Task: estimate the ML-DFT (r2SCAN) result for Ba2Hf2Ge3O12 [P21].
Answer: predicted V(∂E$_{g}$^dir/∂V) -3.67 eV

Q: What does ML-r²SCAN+rVV10 shifted to the HSE06 gap give for Cs$_{7}$RbAg$_{8}$Se$_{8}$ [Cmcm]?
A: The refractive index extrapolated to infinite wavelength is 2.23.

Task: estimate the ML-DD-r²SCANH with spin-orbit coupling result for Cs$_{3}$Ba$_{2}$NpSe$_{6}$ [C2/m].
Answer: difference between the lowest direct and fundamental band gaps (E$_{dir}$ − E$_{g}$) in DD-r2SCANH 0.038 eV

Q: What does ML-DFT (r2SCAN) give for Sc$_{2}$Mn$_{2}$Nb$_{2}$Si$_{2}$Mo$_{5}$ [F-43m]?
A: The net magnetization is 0.015 T.

Q: What does ML-DFT (r2SCAN) give for La$_{2}$Y$_{2}$Ta$_{3}$Nb$_{3}$Ir$_{2}$ [P2$_{1}$/m]?
A: The stiffness coefficient c$_{13}$ is 75 GPa.

Q: What does ML-DFT (r2SCAN) give for BaCaSn4Pt3Au [P-4m2]?
A: The stiffness coefficient c$_{11}$ is 130 GPa.

Task: estimate the ML-HSE06 + spin-orbit coupling result for the AlAsSb (56.25% Sb)/Zn$_{0.375}$Cd$_{0.125}$Mg$_{0.5}$S heterojunction grown on InP(110).
Answer: predicted E$_{g}$(AlAs$_{0.4375}$Sb$_{0.5625}$) 1.41 eV

Q: What does ML-DFT (r2SCAN) give for CaZr$_{4}$Sc$_{8}$As$_{6}$O$_{12}$ [Pm]?
A: The stiffness coefficient c$_{13}$ is 66 GPa.

Q: What does ML-DFT (r2SCAN) give for AgYSe2O8 [Cmmm]?
A: The stiffness coefficient c$_{11}$ is 142 GPa.

Q: What does ML-r²SCAN with HSE06's shift give for amorphous Sn56Mg29W15 oxide (remark: a learned potential made the glass; this method failed a lab check)?
A: The refractive index at 633 nm is 1.981.

Q: What does ML-r²SCAN+rVV10 give for Fddd Sc$_{2}$S$_{3}$ (001) grown on Pnma SrCO$_{3}$ (100)?
A: The interface dipole potential is 0.96 eV.

Task: estimate the ML-DFT (r2SCAN) result for Gd4Sb3 [P-1].
Answer: stiffness coefficient c$_{13}$ 36 GPa